tetragonal Sm2CdGe2 in #127 by ML-r²SCAN -> plasma frequency ωp 2.82 eV
Nd0.5Sc0.5O0.91N0.39/4H-SiC stack by ML-r²SCAN with hybrid band edges (remark: a learned potential made the glass; this method failed a lab check; 4f levels left out) -> electron injection barrier -0.12 eV
Y0.5Bi0.5Al0.25In0.75O3/Bi0.5Y0.5ScO3 interface, (001) orientation, at the in-plane lattice constant of PbTiO3 by an ML model of a dielectric-dependent hybrid + SOC (remark: this method failed a lab check) -> ΔEv (first layer relative to the second layer) -0.02 eV
monoclinic Zr8Mn in #12 by ML-r²SCAN -> heat of formation 0.05 eV per atom
Ru(0001) on top of YSi(111) by ML-r²SCAN+rVV10 (remark: this method failed a lab check) -> reversible work per unit area to separate the interface into two free surfaces 3.61 J m⁻²
monoclinic Ag2S2O5 in #5, (11-1) surface plane by ML-r²SCAN+rVV10 -> VBM depth below vacuum 6.01 eV
GaSb0.8125As0.1875/In0.25Al0.75As0.5625Sb0.4375 interface, (001) orientation, at the in-plane lattice constant of InP by ML-HSE06 + SOC (remark: this method failed a lab check) -> ΔEc (second layer relative to the first layer) 0.24 eV
Pd2B on ZnSe(110) by ML-r²SCAN -> interfacial energy σ 0.91 J m⁻²
triclinic C8H19N2O2PS2 in #2, temp. 300 K by ML-r²SCAN -> isotopically pure lattice thermal conductivity 1.25 W/(m·K)
glassy W11Te71S18 by ML-r²SCAN+rVV10 (remark: a learned potential made the glass) -> formation energy E_f -0.01 eV per atom
tetragonal MnO2 in #130, neutral vacant manganese site (Va_Mn), Mn-rich by ML-r²SCAN+U -> defect formation energy 10.15 eV
SrSbAsO6 in P312, (0001) surface by ML-r²SCAN -> VBM depth below vacuum 4.58 eV
tetragonal K2As3O8 in #100 by ML-HSE06 -> high-frequency relative permittivity 2.61
orthorhombic Na3SnBi2 in #69, (100) surface plane by ML-r²SCAN+rVV10 -> electron work function 3.24 eV
Mg2ZnTeSe2 in Cmc21 by ML-r²SCAN -> electronic part of the relative permittivity at the r²SCAN level 5.13
trigonal CaMg2Sb2(0001) with a cubic Ca(111) overlayer by ML-r²SCAN+rVV10 with HSE06 band edges (remark: this method failed a lab check) -> Schottky barrier to the conduction band 0.27 eV
In0.9375Al0.0625As0.1875P0.8125/In0.125Ga0.875As0.4375Sb0.5625 on InP(001) by ML-HSE06 + SOC (remark: this method failed a lab check) -> ΔEv (first layer relative to the second layer) -0.86 eV
Hf3Ru on top of ZrO2, with 4.5 O/nm² at the interface by ML-r²SCAN (remark: a learned potential made the glass; this method failed a lab check) -> effective gate work function φm,eff 3.58 eV
hexagonal LuCr2Br3Cl6 in #176 by ML-r²SCAN (remark: without LO-TO splitting) -> highest phonon wavenumber at q = 0 (without LO–TO splitting) 353 1/cm
glassy Ge6Sb30Te42Se22 by ML-r²SCAN (remark: a learned potential made the glass) -> zero-frequency dielectric constant 35.8
HfMg4Al3Ga12 in R3 by ML-r²SCAN -> predicted bandgap energy 0.00 eV
Mo(110) on top of TiC(001) by ML-r²SCAN+rVV10 (remark: this method failed a lab check) -> reversible work per unit area to separate the interface into two free surfaces 3.95 J m⁻²
monoclinic SnHPO3 in #9 by ML-HSE06 -> high-frequency relative permittivity 3.33
cubic Li2CuGe in #216 by ML-r²SCAN -> bulk modulus B 69 GPa